Estimates for ideal, clean interfaces

estimated r²SCAN+rVV10 run on NbAs2(10-1) (C2/m) on a CoSi(100) (P213) substrate finished: separation work = 1.79 J m⁻²
estimated r²SCAN+rVV10 run on ZrRh3(100) (Pm-3m) on a Ba3In2O6(001) (I4/mmm) substrate (remark: this method failed a lab check: work of separation) finished: separation work = 1.68 J m⁻²
estimated r²SCAN+rVV10 run on Nb3Te4(10-10) (P63/m) on a CuInSe2(103) (I-42d) substrate (remark: this method failed a lab check: work of separation) finished: separation work = 1.08 J m⁻²
estimated r²SCAN+rVV10 run on TaSi2(0001) (P6422) on a Li2CeP2(0001) (P-3m1) substrate (remark: this method failed a lab check: work of separation) finished: separation work = 1.24 J m⁻²
estimated r²SCAN+rVV10 run on Sr2Ru3O10(100) (C2/m) on a TiB2(10-11) (P6/mmm) substrate finished: separation work = 2.74 J m⁻²
estimated r²SCAN+rVV10 run on MoO2(10-1) (P21/c) on a Zr(0001) (P63/mmc) substrate finished: separation work = 3.86 J m⁻²
estimated r²SCAN+rVV10 run on MoC(10-10) (P-6m2) on a KBr(100) (Fm-3m) substrate (remark: this method failed a lab check: work of separation) finished: separation work = 0.4 J m⁻²
estimated r²SCAN+rVV10 run on YB6(111) (Pm-3m) on a CoSi2(111) (Fm-3m) substrate finished: separation work = 2.28 J m⁻²
estimated r²SCAN+rVV10 run on Pbcn W2C(010) on P-6m2 WC(11-20) finished: separation work = 5.8 J m⁻²
estimated r²SCAN+rVV10 run on Pm-3m RuAl(110) on Pbcn V2C(110) finished: separation work = 4.83 J m⁻²
estimated r²SCAN+rVV10 run on Pm-3m PrHg(110) on P-6m2 MoP(10-11) finished: separation work = 2.73 J m⁻²
estimated r²SCAN+rVV10 run on Ba2PdF6(100) (Cmce) on a Li3TaO4(001) (C2/c) substrate finished: separation work = 1.04 J m⁻²